Properties predicted by machine learning for real and hypothetical materials

With ML-HSE06, we obtain for CaSeF6 (C2/m, no. 12) an estimated band gap of 5.7 eV.
With ML-HSE06, we obtain for Ba2Y3VCo3O14 (P4mm, no. 99) an estimated band gap of 0.0 eV.